Neural-network predictions for materials that may not exist

cubic Y-In compound Y₁₃In₂ in Fm3̄, #202 / ML-DFT-r2SCAN / wavelength of the dip in reflectivity 513 nm
orthorhombic Ag-Zn-Pd compound AgZnPd₂ in Cmmm, #65 / ML-DFT-r2SCAN / wavelength of the dip in reflectivity 493 nm
monoclinic Ca₆HgIr₂Se₂S₃ in P2₁/m, #11 / ML-r2SCAN+rVV10 / wavelength of the dip in reflectivity 498 nm
tetragonal Co-Au compound Co₈Au in I4/mmm, #139 / ML-DFT-r2SCAN / wavelength of the dip in reflectivity 443 nm
orthorhombic Pd-Au-In compound PdAu₄In₂ in Cmmm, #65 / ML-DFT-r2SCAN / wavelength of the dip in reflectivity 488 nm
tetragonal Co₂As (cobalt arsenide) in P4/nmm, #129 / ML-DFT-r2SCAN / wavelength of the dip in reflectivity 483 nm
hexagonal Y₆ZnP₂ (yttrium zinc phosphide) in P6̄2m, #189 / ML-DFT-r2SCAN / wavelength of the dip in reflectivity 441 nm
Y8CAs3S3 in I-4m2 / ML-r2SCAN+rVV10 / wavelength of the dip in reflectivity 647 nm
tetragonal YRu₂Ge₂Cr in P4/mmm, #123 / ML-DFT-r2SCAN / wavelength of the dip in reflectivity 485 nm
orthorhombic ordered Al₀.₂₅Ga₀.₅In₀.₂₅ in Ibam, #72 / ML-DFT-r2SCAN / wavelength of the dip in reflectivity 589 nm
tetragonal La₂Ni₄PdP₃ (lanthanum nickel palladium phosphide) in P4̄m2, #115 / ML-DFT-r2SCAN / wavelength of the dip in reflectivity 505 nm
tetragonal Hf₂Pd₂Ag₂BiAl in P4̄m2, #115 / ML-DFT-r2SCAN / wavelength of the dip in reflectivity 454 nm
orthorhombic Eu₄ZnGe₆As₂Au₃ in Cmcm, #63 / ML-r2SCAN+rVV10 / wavelength of the dip in reflectivity 571 nm
hexagonal Ca₂Ga₁₂Ge₇ (calcium gallium germanide) in P6₃mc, #186 / ML-DFT-r2SCAN / wavelength of the dip in reflectivity 557 nm
BaPu2Nb6S7 in Cmcm / ML-DFT-r2SCAN / wavelength of the dip in reflectivity 473 nm
BaNd2Ag2In2 in I-4m2 / ML-DFT-r2SCAN / wavelength of the dip in reflectivity 477 nm
hexagonal Tl₃GaSb₄ (thallium gallium antimonide) in P6₃/mmc, #194 / ML-r2SCAN+rVV10 / wavelength of the dip in reflectivity 529 nm
Mo5N4 in P63/mmc / ML-DFT-r2SCAN / wavelength of the dip in reflectivity 464 nm
orthorhombic Sc₆Cu₂Ge (scandium copper germanide) in Immm, #71 / ML-DFT-r2SCAN / wavelength of the dip in reflectivity 451 nm
cubic Hf-Sn-Ca compound HfSnCa₂ in F4̄3m, #216 / ML-DFT-r2SCAN / wavelength of the dip in reflectivity 521 nm
rhombohedral Y₈VSb₃Te₃ in R3̄m, #166 / ML-r2SCAN+rVV10 / wavelength of the dip in reflectivity 552 nm
orthorhombic Sc-Ti-Ni compound Sc₅TiNi₆ in Immm, #71 / ML-DFT-r2SCAN / wavelength of the dip in reflectivity 564 nm
tetragonal Ti-Cr-Co-Pt compound Ti₃Cr₃Co₆Pt₇ in I4/mmm, #139 / ML-DFT-r2SCAN / wavelength of the dip in reflectivity 530 nm
Ti4RhP2S in P-6m2 / ML-DFT-r2SCAN / wavelength of the dip in reflectivity 470 nm